compound & method & mass density ρ$_m$ [g/cm³] \\
\hline
amorphous Al71La29 oxide & an ML model of a learned potential & 4.14 \\
Si$_{0.45}$Sr$_{0.28}$Ta$_{0.27}$O$_x$N$_y$ glass (N/(N+O) = 0.23) & an ML model of a learned potential & 4.74 \\
Sb$_{17}$Si$_{23}$Te$_{60}$ glass & an ML model of a learned potential & 4.83 \\
Si$_{0.54}$La$_{0.35}$Ta$_{0.11}$O$_x$N$_y$ glass (N/(N+O) = 0.39) & an ML model of a learned potential & 4.95 \\
As$_{34}$Ge$_{30}$Se$_{11}$Te$_{25}$ glass & an ML model of a learned potential & 4.96 \\
Al$_{0.62}$Y$_{0.2}$Ga$_{0.18}$O$_x$N$_y$ glass (N/(N+O) = 0.08) & an ML model of a learned potential & 3.72 \\
amorphous As46Al37Mg17 oxide & an ML model of a learned potential & 3.33 \\
Ga$_{0.81}$Sc$_{0.19}$O$_{1.5}$ glass & an ML model of a learned potential & 4.21 \\
As$_{22}$S$_{28}$Se$_{50}$ glass & an ML model of a learned potential & 3.61 \\
amorphous As23Si11Te34Se32 & an ML model of a learned potential & 4.46 \\
Sb$_{17}$Si$_{18}$Te$_{65}$ glass & an ML model of a learned potential & 5.03 \\
melt-quenched amorphous GeO$_{2}$–Al$_{2}$O$_{3}$ (93.6 mol% GeO$_{2}$, 6.4 mol% Al$_{2}$O$_{3}$) & an ML model of a learned potential & 3.11 \\
Sb$_{19}$Si$_{34}$Te$_{47}$ glass & an ML model of a learned potential & 4.67 \\
Ge$_{19}$S$_{70}$Sb$_{11}$ glass & an ML model of a learned potential & 2.81 \\
SiO$_2$-MgO-Al$_2$O$_3$-TiO$_2$ glass (38.4 mol% MgO, 13 mol% Al$_2$O$_3$ and 10.2 mol% TiO$_2$, balance SiO$_2$) & an ML model of a learned potential & 2.72 \\
SiO$_2$-MgO glass (26 mol% MgO, balance SiO$_2$) & an ML model of a learned potential & 2.35 \\
Si$_{0.45}$Al$_{0.39}$Ti$_{0.08}$La$_{0.08}$O$_x$N$_y$ glass (N/(N+O) = 0.3) & an ML model of a learned potential & 3.21 \\
Y$_2$O$_3$/Ta$_2$O$_5$-doped SiO$_2$ glass (10.3 mol% Y$_2$O$_3$ and 4.6 mol% Ta$_2$O$_5$) & an ML model of a learned potential & 3.12 \\
amorphous As88Al12 oxide & an ML model of a learned potential & 3.41 \\
SrO-SiO$_2$-Al$_2$O$_3$ glass (38.9 mol% SiO$_2$ and 14.3 mol% Al$_2$O$_3$, balance SrO) & an ML model of a learned potential & 3.43 \\
Se$_{65}$Si$_{18}$Te$_{17}$ glass & an ML model of a learned potential & 3.90 \\
amorphous Al68Si22Sr10 oxide & an ML model of a learned potential & 2.93 \\
SiO$_2$-MgO-Y$_2$O$_3$-TiO$_2$ glass (29 mol% MgO, 9.7 mol% TiO$_2$ and 7.5 mol% Y$_2$O$_3$, balance SiO$_2$) & an ML model of a learned potential & 3.02 \\
Si$_{0.8}$Y$_{0.2}$O$_x$N$_y$ glass (N/(N+O) = 0.35) & an ML model of a learned potential & 3.18 \\
Ge$_{18}$Se$_{20}$Si$_6$Te$_{56}$ glass & an ML model of a learned potential & 4.83 \\
amorphous Al68Sb19Y13 oxide & an ML model of a learned potential & 3.75 \\
Ta$_{0.51}$Si$_{0.28}$La$_{0.21}$O$_x$N$_y$ glass (N/(N+O) = 0.4) & an ML model of a learned potential & 6.09 \\
Si$_{0.57}$Ta$_{0.43}$O$_x$N$_y$ glass (N/(N+O) = 0.05) & an ML model of a learned potential & 4.29 \\
Zn$_{0.58}$Si$_{0.42}$O$_x$N$_y$ glass (N/(N+O) = 0.4) & an ML model of a learned potential & 3.55 \\
Si$_{0.77}$Ti$_{0.15}$Sc$_{0.08}$O$_x$N$_y$ glass (N/(N+O) = 0.32) & an ML model of a learned potential & 2.77 \\
Ge$_{12}$Te$_{88}$ glass & an ML model of a learned potential & 5.57 \\
Si$_{0.79}$Mg$_{0.21}$O$_x$N$_y$ glass (N/(N+O) = 0.18) & an ML model of a learned potential & 2.52 \\